Predictions of a model fitted to DFT for materials that may not exist.

crystal; functional; remark; static dielectric constant
amorphous Al60Si40 oxynitride with 26% N; ML-DFT-r2SCAN; a learned potential made the glass; 7.8
amorphous Ge20P74Te6 (at.%); ML-DFT-r2SCAN; a learned potential made the glass; 13.9